Estimates for ideal, clean interfaces

We ran ML-estimated r2SCAN+rVV10 on the tetragonal Ti₅Te₄ (110)/orthorhombic Ca₂Si (001) interface (remark: this method failed a lab check: work of separation) and found that its work per unit area to separate the interface into two free surfaces is 0.81 J/m2.
When the cubic NdB₆ (111)/orthorhombic OsP₂ (010) interface is calculated with ML-estimated r2SCAN+rVV10 (remark: this method failed a lab check: work of separation), the work per unit area to separate the interface into two free surfaces is 2.04 J/m2.
When the hexagonal Ru (10-10)/hexagonal NbAu₂ (11-20) interface is calculated with ML-estimated r2SCAN+rVV10, the work per unit area to separate the interface into two free surfaces is 4.85 J/m2.
When the cubic Pt (110)/cubic Al (100) interface is calculated with ML-estimated r2SCAN+rVV10, the work per unit area to separate the interface into two free surfaces is 5.28 J/m2.
We ran ML-estimated r2SCAN+rVV10 on the tetragonal Sn (100)/hexagonal BN (0001) interface (remark: this method failed a lab check: work of separation) and found that its work per unit area to separate the interface into two free surfaces is 0.36 J/m2.
We ran ML-estimated r2SCAN+rVV10 on the monoclinic Pt₅Se₄ (001)/monoclinic Y₂Si₂O₇ (110) interface (remark: this method failed a lab check: work of separation) and found that its work per unit area to separate the interface into two free surfaces is 0.58 J/m2.
When the cubic LaPb₃ (110)/cubic Sc₂O₃ (110) interface is calculated with ML-estimated r2SCAN+rVV10 (remark: this method failed a lab check: work of separation), the work per unit area to separate the interface into two free surfaces is 1.35 J/m2.
We ran ML-estimated r2SCAN+rVV10 on the Ta₂C (0001)/Y (0001) interface (remark: this method has passed no lab check, and failed one on pairs that react) and found that its reversible work per unit area to separate the interface into two free surfaces is 3.38 J/m2.
When the cubic InTe (111)/hexagonal WB₂ (0001) interface is calculated with ML-estimated r2SCAN+rVV10, the work per unit area to separate the interface into two free surfaces is 2.42 J/m2.
We ran ML-estimated r2SCAN+rVV10 on the cubic Nb₃Pt (110)/cubic RuAl (110) interface and found that its work per unit area to separate the interface into two free surfaces is 4.71 J/m2.
We ran ML-estimated r2SCAN+rVV10 on the cubic LiTl (111)/tetragonal Pb₂ZrTiO₆ (110) [perovskite (100)] interface (remark: this method failed a lab check: work of separation) and found that its work per unit area to separate the interface into two free surfaces is 1.5 J/m2.
When Fm-3m PbTe(110) on Cmcm YBO3(100) is calculated with ML-estimated r2SCAN+rVV10, the work per unit area to separate the interface into two free surfaces is 0.98 J/m2.
We ran ML-estimated r2SCAN+rVV10 on P42/nmc ZrO2(100) on C2/c BeP2(110) and found that its work per unit area to separate the interface into two free surfaces is 0.64 J/m2.
We ran ML-estimated r2SCAN+rVV10 on R-3m Bi(01-12) on Pm-3m ScAl3(111) and found that its work per unit area to separate the interface into two free surfaces is 1.35 J/m2.
When the cubic Pb (111)/orthorhombic BaPbO₃ (110) interface is calculated with ML-estimated r2SCAN+rVV10 (remark: this method failed a lab check: work of separation), the work per unit area to separate the interface into two free surfaces is 1.55 J/m2.
When the rhombohedral MoS₂ (0001)/rhombohedral CaGa₂As₂ (10-14) interface is calculated with ML-estimated r2SCAN+rVV10, the work per unit area to separate the interface into two free surfaces is 0.42 J/m2.